Surrogate-model predictions

ML-predicted HSE06 gives the first-neighbour pair formed by an extra Cl atom between lattice sites and Ge on the Zr sublattice in m-ZrO2 a binding energy (positive if they attract) (Ge_Zr(0) + Cl_i(0) → Ge_Zr–Cl_i(0)) of 0.75 eV.
estimated HSE06 predicts that Ag substituting for Si next to a F atom at an interstitial site in diamond cubic Si [Fd-3m] has a neutral-state association energy of 1.47 eV.
ML-estimated HSE06 predicts that the La_Hf-Re_Hf pair in polar orthorhombic HfO2 (remark: shallow levels aren't counted) has an energy of the +2/+1 transition above the valence band top of 2.4 eV.
ML-estimated HSE06 gives one Na atom in an interstitial position and an extra Cr atom between lattice sites side by side in hexagonal BN a binding energy (positive if they attract) (Cr_i(0) + Na_i(-1) → Cr_i–Na_i(-1)) of 1.93 eV.
estimated HSE06 gives the gallium vacancy beside sulfur substituting for nitrogen in wurtzite GaN a binding energy when E_F lies at mid-gap of 2.35 eV.
ML-predicted HSE06 gives the nearest-neighbour pair of interstitial Fe and a single O atom replacing C in 3C-SiC (remark: shallow levels aren't counted) a +3/+2 charge-state transition energy above the VBM of 0.23 eV.
estimated HSE06 gives an interstitial Fe atom and Hf occupying one Al site side by side in w-AlN (remark: shallow levels aren't counted) a +2/+1 level, VBM-referenced of 2.55 eV.
ML-HSE06 gives the Ca_Al substitutional defect adjacent to the Fe-on-Al substitution in α-Al2O3 [R-3c] an energy lowering upon pairing, Ca_Al(0) + Fe_Al(+1) → Ca_Al–Fe_Al(+1) of 0.87 eV.
ML-predicted HSE06 predicts that a nearest-neighbor pair of substitutional zinc on the hafnium sublattice and yttrium substituting for zirconium in HfZrO4 [Pc] (an ordered alloy) has a binding energy with pair and constituents neutral of 0.89 eV.
ML-estimated HSE06 gives one W atom in place of a host Ga atom with substitutional Ca on the Ga site as its nearest neighbour in zinc-blende GaAs [F-43m] a binding energy for all-neutral constituents of 1.4 eV.
estimated r2SCAN gives O-site As with an adjacent O vacancy in charge state +3 in HfSiO4 (zircon-type) a migration barrier of 2.68 eV.
surrogate HSE06 predicts that a Ga interstitial beside P replacing a Ga atom in β-Ga2O3 [C2/m] has a binding energy with the Fermi level at the host's own trapped hole's level of -1.51 eV.
ML-estimated r²SCAN predicts that interstitial vanadium diffusion in bixbyite scandium(III) oxide [Ia-3, no. 206] (charge state 0) has a migration barrier of 1.76 eV.
ML-estimated HSE06 gives an extra, interstitial nitrogen atom beside substitutional nitrogen on the oxygen sublattice in α-quartz SiO2 a binding energy of the pair in charge state +2 of 2.17 eV.